These calculated values have been blurred a little, so none is exact

[approximate DFT-HSE06] 4H-SiC, arsenic–beryllium defect pair (AsSi–BeSi): association energy for As_Si⁺ + Be_Si²⁻ ⇌ (As_Si–Be_Si)⁻ (positive = bound) = 1.21 eV
[approximate DFT-HSE06] monoclinic HfO2 in #14, sulfur–fluorine defect pair (S_O–F_i) (remark: S_O–F_i can rearrange into a lower defect; F_i can rearrange into a lower defect): association energy for S_O²⁺ + F_i⁻ ⇌ (S_O–F_i)⁺ (positive = bound) = 2.16 eV
[approximate DFT-HSE06] wurtzite GaN in #186, manganese–lithium defect pair (Mn_Ga–Li_i): association energy for Mn_Ga⁻ + Li_i⁺ ⇌ (Mn_Ga–Li_i)⁰ (positive = bound) = 0.56 eV
[approximate DFT-HSE06] diamond cubic Si, germanium–germanium defect pair (GeSi–GeSi): association energy for Ge_Si⁰ + Ge_Si⁰ ⇌ (Ge_Si–Ge_Si)⁰ (positive = bound) = -0.51 eV